Estimates, from a fitted model

Each compound, then its ML-estimated work function [eV]
Ca4.6Gd0.4Au4 | 3.18